According to ML-r²SCAN, PtNiRe3CrHf in No. 156 has a ρ_calc of 16.5 g/cc. At the ML-r²SCAN level, Pd12Mg17 in No. 217 shows a D(EF) of 0.324 per eV per atom. According to ML-HSE06, Nd3GaO6 in Cmc21 has an optical polarizability of 17.2 Å³ per formula unit. At the ML-r²SCAN level, Ga4Cd3NiSr2 in No. 115 shows an ε2^inter(2 eV) of 12.1. At the ML-r²SCAN level, Rh2Fe12Zn3Mn3La2 in No. 13 shows an ε2^inter(1.25 eV) of 34.1. At the ML-r²SCAN+rVV10 and r²SCAN level, ScNaS2 in No. 166 shows an average LO phonon energy of 44.6 meV. According to ML-r²SCAN, MgInIrPt9 in Fmmm has an ε2^inter(3 eV) of 12.6. According to ML-r²SCAN, AuRu3La4 in No. 47 has a speed of longitudinal sound waves of 3.41 km/s. At the ML-r²SCAN level, GaCu3Mg2 in No. 194 shows a L* of 86.7. At the ML-r²SCAN level, Ba4AgBi in C2/c shows an elastic stiffness constant C11 of 28 GPa. At the ML-r²SCAN level, Al5Cs6P3Se6 in No. 1 shows a largest energy harvesting figure of merit e31,f²/ε of 0.29 GPa. According to ML-r²SCAN, Pt2PdCaB in No. 123 has an elastic stiffness constant C13 of 107 GPa.